Surrogate-model predictions (not simulated directly).

Compound; Functional; Remark; Average bond length [Å]
a-Co-C-B (25 at.% C and 11 at.% B, balance Co); ML-r²SCAN; a learned potential made the glass; 2.301
glassy Si29.56Mg11.82La0.84O28.89N28.89; ML-r2SCAN+rVV10; a learned potential made the glass; 1.847
glassy C:H (4 at.% H, 2.424 g/cc); ML-r2SCAN+rVV10; a learned potential made the glass; 1.451
glassy zinc germanium tungsten silicon oxide (Zn0.45Ge0.29W0.17Si0.09O1.72); ML-r2SCAN+rVV10; a learned potential made the glass; 1.868